Neural-network predictions for materials that may not exist (not first-principles results):

ML-HSE06 predicts that TaGe4N7 in P6_3mc, No. 186 has an estimated band gap of 2.8 eV.
ML-HSE06 predicts that PtSc2Si3 in C2/c, No. 15 has an estimated band gap of 0.0 eV.
ML-HSE06 gives Ca2CuP in Amm2 an estimated band gap of 0.0 eV.
an ML model of an optimally tuned hybrid with spin-orbit coupling predicts that La2BaTe4 in I-42d, No. 122 has an estimated band gap of 1.9 eV.
ML-HSE06 gives Cr2CeK2O6 in C2/m, No. 12 an estimated band gap of 3.5 eV.
ML-HSE06 gives CdMn(CO3)2 in R-3 an estimated band gap of 4.5 eV.
ML-GW (G0W0@r²SCAN) gives Cu6SeS5 in P-1, No. 2 an estimated band gap of 0.3 eV.
ML-HSE06+D3 predicts that potassium tetraselenotungstate in Pnma, No. 62 has an estimated band gap of 1.9 eV.